Machine-learning estimates for materials that may not exist (not simulated directly).

[ML-r2SCAN+rVV10] SrGa2S2Se2 (Cccm, no. 66), T = 300 K: LTC along the c-axis = 2.12 W/m-K
[ML-r²SCAN] GdScOS2 (Pbcm, no. 57), T = 300 K: LTC along the c-axis = 3.6 W/m-K
[ML-r2SCAN+U] K2Sr3P2O8(OH)2 (C2/m, no. 12), T = 300 K: LTC along the c-axis = 1.36 W/m-K
[ML-r²SCAN] BiYO4 (P2/c, no. 13), T = 300 K: LTC along the c-axis = 4.3 W/m-K
[ML-r²SCAN] Y6CrSi2S14 (P1, no. 1), T = 300 K: LTC along the c-axis = 1.70 W/m-K
[ML-r²SCAN] CuRuO3 (C2/m), at 300 K: LTC along the c-axis = 16.1 W/m-K
[ML-r2SCAN+rVV10] Ga2Te3 (Imm2, no. 44), T = 300 K: LTC along the c-axis = 2.67 W/m-K
[ML-r²SCAN] Sr3OTe2 (Cc, no. 9), T = 300 K: LTC along the c-axis = 1.29 W/m-K
[ML-r²SCAN] RbC4O2N2H3S (C2/m), at 300 K: LTC along the c-axis = 0.86 W/m-K
[ML-r²SCAN] Cs3Rb3Li8Ru6O16 (C2/m), at 300 K: LTC along the c-axis = 1.18 W/m-K
[ML-r²SCAN] CuRuWO6 (P4/mmm, no. 123), T = 300 K: LTC along the c-axis = 5.7 W/m-K
[ML-r²SCAN] La3Si4O9F3 (P-62m), at 300 K: LTC along the c-axis = 2.65 W/m-K
[ML-r2SCAN+U] Ca2Ga3O8 (P-1, no. 2), T = 300 K: LTC along the c-axis = 5.1 W/m-K
[ML-r2SCAN+rVV10] Ag2ZnGeTe3S (P2_1, no. 4), T = 300 K: LTC along the c-axis = 0.60 W/m-K
[ML-r²SCAN] Ag2ZnGeTe4 (I-42m, no. 121), T = 300 K: LTC along the c-axis = 1.05 W/m-K
[ML-r²SCAN] Li2CaSiO4 (I-42m, no. 121), T = 300 K: LTC along the c-axis = 7.1 W/m-K
[ML-r²SCAN] Hg(NO3)2 (Ccce), at 300 K: LTC along the c-axis = 1.11 W/m-K
[ML-r2SCAN+U] BiMnGaO6 (P-31c, no. 163), T = 300 K: LTC along the c-axis = 10.6 W/m-K
[ML-r2SCAN+U] CsPO3 (Pma2, no. 28), T = 300 K: LTC along the c-axis = 0.65 W/m-K
[ML-r2SCAN+U] BaLaBiMnO6 (P1, no. 1), T = 300 K: LTC along the c-axis = 1.51 W/m-K
[ML-r2SCAN+rVV10] Cs3Tl2ZnSnAs5 (Cc, no. 9), T = 300 K: LTC along the c-axis = 0.53 W/m-K
[ML-r2SCAN+U] Sr3CaAl2Fe2O10 (P-1, no. 2), T = 300 K: LTC along the c-axis = 2.31 W/m-K
[ML-r²SCAN] CaGa2O4 (Pnma, no. 62), T = 300 K: LTC along the c-axis = 7.3 W/m-K
[ML-r²SCAN] Sc2S5 (C2, no. 5), T = 300 K: LTC along the c-axis = 2.38 W/m-K
[ML-r2SCAN+rVV10] Ba2CaGa2As4 (C2/m, no. 12), T = 300 K: LTC along the c-axis = 1.58 W/m-K
[ML-r2SCAN+U] BaMnO2Cl (Cmcm, no. 63), T = 300 K: LTC along the c-axis = 10.8 W/m-K
[ML-r2SCAN+rVV10] Rb3Dy3Be2Se7S (R-3m, no. 166), T = 300 K: LTC along the c-axis = 1.08 W/m-K
[ML-r²SCAN] Er3PdGaS7 (C2/c, no. 15), T = 300 K: LTC along the c-axis = 1.57 W/m-K
[ML-r²SCAN] BaMg3CN4 (Cm, no. 8), T = 300 K: LTC along the c-axis = 3.34 W/m-K
[ML-r2SCAN+rVV10] AuCuAl2Te2Se2 (C2, no. 5), T = 300 K: LTC along the c-axis = 0.72 W/m-K
[ML-r2SCAN+rVV10] F2Cu (Cmcm, no. 63), T = 300 K: LTC along the c-axis = 6.2 W/m-K
[ML-r2SCAN+U] Ba3NpF10 (Cmcm, no. 63), T = 300 K: LTC along the c-axis = 1.23 W/m-K